Estimates for ideal, clean interfaces

We ran estimated r2SCAN+rVV10 on cubic TiN (100) grown on tetragonal FeNi (001) and found that its separation work is 3.02 J/m2.
When tetragonal CuMnAs (100) grown on tetragonal YVO<sub>4</sub> (100) is calculated with estimated r2SCAN+rVV10 (remark: this method failed a lab check: work of separation), the separation work is 0.87 J/m2.
We ran estimated r2SCAN+rVV10 on rhombohedral Al<sub>6</sub>Ge<sub>5</sub> (10-11) grown on cubic BeSe (110) and found that its separation work is 0.84 J/m2.
When orthorhombic P<sub>2</sub>O<sub>5</sub> (100) grown on cubic NaCl (110) is calculated with estimated r2SCAN+rVV10, the separation work is 0.25 J/m2.
We ran estimated r2SCAN+rVV10 on cubic NbO (100) grown on cubic VFeSb (100) (remark: this method failed a lab check: work of separation) and found that its separation work is 3.55 J/m2.
When cubic ScRh<sub>3</sub> (110) grown on rhombohedral PtCoO<sub>2</sub> (0001) is calculated with estimated r2SCAN+rVV10, the separation work is 5.2 J/m2.
We ran estimated r2SCAN+rVV10 on hexagonal Sc<sub>5</sub>Si<sub>3</sub> (10-10) grown on tetragonal Y<sub>2</sub>BiO<sub>2</sub> (103) and found that its separation work is 2.07 J/m2.
When cubic Al (100) grown on triclinic Ca<sub>2</sub>V<sub>2</sub>O<sub>7</sub> (001) is calculated with estimated r2SCAN+rVV10 (remark: this method failed a lab check: work of separation), the separation work is 0.86 J/m2.
When hexagonal Sm (0001) grown on trigonal TiSe<sub>2</sub> (0001) is calculated with estimated r2SCAN+rVV10, the separation work is 2.54 J/m2.
When rhombohedral PtCoO<sub>2</sub> (01-12) grown on rhombohedral Bi<sub>2</sub>Se<sub>3</sub> (0001) is calculated with estimated r2SCAN+rVV10 (remark: this method failed a lab check: work of separation), the separation work is 0.57 J/m2.
We ran estimated r2SCAN+rVV10 on I4/mmm WSi2(101) on Pm-3m LaAlO3(110) (remark: this method failed a lab check: work of separation) and found that its separation work is 1.57 J/m2.
When cubic ZrMo<sub>2</sub> (111) grown on cubic PbF<sub>2</sub> (111) is calculated with estimated r2SCAN+rVV10 (remark: this method failed a lab check: work of separation), the separation work is 2.1 J/m2.